* HfIr3Si2(100) slab in C2/m, monoclinic: ML-RPBE E_ads(Cl) from RPBE -1.61 eV
* CuRh(041) slab in Cmcm, orthorhombic: ML-RPBE DFT-RPBE CO adsorption energy -1.75 eV
* Ba8Cu2Ni(311) slab in C2/m, monoclinic: ML-RPBE E_ads(H) from RPBE -0.54 eV
* Ge4Hf8RhSe8(10-17) slab in R-3m, rhombohedral: ML-r²SCAN Ead of S using r²SCAN -1.56 eV
* Ir2NiZr2(20-1) slab in C2/m, monoclinic: ML-r²SCAN Ead of S using r²SCAN -2.79 eV
* Sc3Se3S in Cm, (010) surface: ML-RPBE E_ads(O) from RPBE -0.44 eV
* CaCu2(110) slab in I4/mmm, tetragonal: an ML model of the study of adsorption in HSE06+D4 (starting from r2SCAN's structures) ΔE_ads(OH) at the HSE06-D4 level -1.75 eV
* Ce3Ga in Pmm2, (100) surface: an ML model of the study of adsorption in HSE06+D4 (starting from r2SCAN's structures) ΔE_ads(CO) at the HSE06-D4 level -2.77 eV